Calculated results with some random noise added

Crystal, Case, Functional, Remark, Energy barrier for diffusion (excluding formation) (in all three dimensions) [eV]
TiO2, "+3 state of interstitial In, rutile", approximate HSE06, "In r2SCAN a form with the displaced host atom further from the guest, or the host further rearranged, lies up to 0.5 eV below the lowest compact form", 1.12